Properties predicted by machine learning for materials that may not exist (not simulated directly):

We ran ML-DFT-r2SCAN on the Zr3V/amorphous HfO2 interface (remark: a learned potential made the glass) and found that its work of separation W_sep without relaxation is 3.8 J/m2. We ran ML-r2SCAN+rVV10 with HSE06 band edges on TbTe(100) deposited on CdTe(110) (remark: this method failed a lab check; 4f levels left out) and found that its n-SBH is 0.1 eV. We ran ML-r2SCAN+rVV10 on the (010) surface plane of LuIn3 (Cmcm) and found that its work function is 4.1 eV. When Ga4SnSe2Te (C2/m) is calculated with ML-HSE06+D3, the heat of formation is -0.3 eV per atom. When the point defect V_Rh⁰ in Dy2Rh2In (P4/mbm) (Rh-rich growth conditions) is calculated with ML-DFT-r2SCAN, the ΔEf is 1.1 eV. We ran ML-r2SCAN+rVV10 on Ag(111)/BeAl2O4(101) (olivine type) (remark: this method failed a lab check) and found that its interface separation energy is 0.8 J/m2. We ran ML-DFT-HSE06 on the point defect Cl_S in Cd2ZnSe2S (Cmc21) (remark: further charges may be stable) and found that its ε(0/-) − Ev is 2.3 eV. We ran ML-DFT-r2SCAN on Ge3B3O7F (P-1) and found that its me* is 1.8 m₀.